Surrogate-model predictions

Q: What does surrogate r2SCAN+rVV10 give for monoclinic TaAs₂ (201̄) on top of hexagonal Pt₂Si₃ (0001)?
A: The work of separation W_sep is 1.9 J m-2.

Q: What does surrogate r2SCAN+rVV10 give for γ′-Cu₃Al (021) on top of orthorhombic ScGe (111)?
A: The work of separation W_sep is 2.29 J m-2.